Rough figures, taken from calculations and perturbed at random

Within approximate HSE06, Cl on C's site next to interstitial N in 4H-SiC [P63mc] is found to have a (0/1-) acceptor level above the valence band of 2.94 eV.